Estimates for ideal, clean interfaces

At the estimated r2SCAN+rVV10 level, Pnma ZrGe(010) on Fd-3m Ge(100) (remark: this method failed a lab check: work of separation) shows a work of separation of 1.97 J/m².
At the estimated r2SCAN+rVV10 level, Pm-3m RuAl(100) on Pbcn MgTe2O5(010) (remark: this method failed a lab check: work of separation) shows a work of separation of 1.69 J/m².
According to estimated r2SCAN+rVV10, rock-salt ThSe (100) on a tetragonal CuAl2 (110) substrate has a work of separation of 1.82 J/m².
At the estimated r2SCAN+rVV10 level, hexagonal Hf (10-10) on an orthorhombic Ge2ON2 (110) substrate (remark: this method failed a lab check: work of separation) shows a work of separation of 3.64 J/m².
According to estimated r2SCAN+rVV10, tetragonal NbAs (001) on an orthorhombic PdSi (101) substrate has a work of separation of 3.9 J/m².
At the estimated r2SCAN+rVV10 level, Cmcm CaAg(001) on P4/nmm NdOCl(001) (remark: this method failed a lab check: work of separation) shows a work of separation of 0.55 J/m².
According to estimated r2SCAN+rVV10, hexagonal Ti2AlC (0001) on a fcc Cu (110) substrate has a work of separation of 4.08 J/m².
At the estimated r2SCAN+rVV10 level, trigonal Sb2Te (0001) on an orthorhombic AlTaO4 (010) substrate (remark: this method failed a lab check: work of separation) shows a work of separation of 0.34 J/m².
At the estimated r2SCAN+rVV10 level, Y-terminated YB2 (0001) with a Cr (110) overlayer (remark: this method has passed no lab check, and failed one on pairs that react) shows a work of separation of 3.05 J/m².
At the estimated r2SCAN+rVV10 level, trigonal Ce2N2Se (01-11) on a trigonal La2O2S (01-11) substrate shows a work of separation of 1.63 J/m².
According to estimated r2SCAN+rVV10, fcc Al (100) on a rhombohedral RbTbSe2 (0001) substrate (remark: this method failed a lab check: work of separation) has a work of separation of 0.29 J/m².
According to estimated r2SCAN+rVV10, cubic CuI (110) on a perovskite LaLuO3 (100) substrate has a work of separation of 0.92 J/m².
At the estimated r2SCAN+rVV10 level, hexagonal MoN (10-10) on a CsCl-type LiTl (110) substrate shows a work of separation of 1.68 J/m².
At the estimated r2SCAN+rVV10 level, tetragonal Zr2Si (001) on a hexagonal LaZn5 (0001) substrate shows a work of separation of 3.16 J/m².
At the estimated r2SCAN+rVV10 level, tetragonal Mn2Au (001) on an orthorhombic Pd3S (001) substrate shows a work of separation of 3.22 J/m².
According to estimated r2SCAN+rVV10, cubic ZrB12 (110) on a rock-salt TbTe (100) substrate has a work of separation of 1.87 J/m².